# Machine-learning estimates for materials that may not exist

When a TiSi2(021) (Cmcm)/tetragonal Si3Ge(110) [diamond structure (100)] Schottky contact is calculated with ML-r2SCAN+rVV10 with HSE06 band edges (remark: this method failed a lab check), the n-SBH is 0.33 eV.
When P-3m1 SiTe2(0001) on I4/mmm Pr2O2Te(103), fit 2 is calculated with ML-r2SCAN+rVV10 with HSE06 band edges (remark: this method failed a lab check; 4f levels left out), the n-SBH is 2.11 eV.
We ran ML-r2SCAN+rVV10 with HSE06 band edges on a tetragonal Sn(110)/orthorhombic GeS(100) Schottky contact (remark: this method failed a lab check) and found that its n-SBH is 0.99 eV.
We ran ML-r2SCAN+rVV10 with HSE06 band edges on an inverse perovskite Ti3InN(111)/hexagonal Al5C3N(0001) Schottky contact (remark: this method failed a lab check) and found that its n-SBH is 0.48 eV.